Estimates for ideal, clean interfaces

Within ML-predicted r²SCAN+rVV10, Cmcm CaAg(001) on Cmc21 MoP2(010) is found to have a work of separation of 1.88 J/m².